Estimates for ideal, clean interfaces

{"formula": "C40 NbGe2(0001)/trigonal ZrSe2(0001)", "xc": "ML-estimated r2SCAN+rVV10", "remark": "this method failed a lab check: work of separation", "W_sep [J/m^2]": 0.81}